Surrogate-model predictions

crystal; method; remark; result
Ni(100) on a TaON(100) substrate; surrogate r2SCAN+rVV10; this method failed a lab check: work of separation; interface separation energy 1.69 J m⁻²
MoN(10-11) on a PtGe(001) substrate; surrogate r2SCAN+rVV10; -; interface separation energy 2.64 J m⁻²
P-6m2 MoC(10-10) on I41md NbAs(103); surrogate r2SCAN+rVV10; -; interface separation energy 2.4 J m⁻²
As(0001) on an InGaO3(0001) substrate; surrogate r2SCAN+rVV10; this method failed a lab check: work of separation; interface separation energy 0.36 J m⁻²
P6/mmm MgB2(10-10) on Im-3m Nb(110); surrogate r2SCAN+rVV10; -; interface separation energy 5.42 J m⁻²
CuTe(001) on a cubic NbN(100) substrate; surrogate r2SCAN+rVV10; -; interface separation energy 1.08 J m⁻²
NbPd3(112) on a Lu(10-10) substrate; surrogate r2SCAN+rVV10; -; interface separation energy 3.75 J m⁻²
YNi2(100) on a Ta2GaC(0001) substrate; surrogate r2SCAN+rVV10; -; interface separation energy 4.17 J m⁻²
YCu5(0001) on a LuPd(111) substrate; surrogate r2SCAN+rVV10; -; interface separation energy 3.38 J m⁻²
RbNdO2(0001) on a SnO2(100) substrate; surrogate r2SCAN+rVV10; -; interface separation energy 0.69 J m⁻²
PtSi(011) on a TaRu(110) substrate; surrogate r2SCAN+rVV10; -; interface separation energy 3.77 J m⁻²
ZrO2(210) (polar orthorhombic hafnia type)/Ag(001) interface; surrogate r2SCAN+rVV10; this method failed a lab check: a work of adhesion's change between two substrates; work of interfacial separation per unit area 0.85 J m⁻²